# Predictions of a model fitted to DFT for materials that may not exist (not calculations)

| compound | theory | remark | effective work function [eV] |
|---|---|---|---|
| crystalline Be on amorphous ZrO2 | ML-r²SCAN | a learned potential made the glass; this method failed a lab check | 3.92 |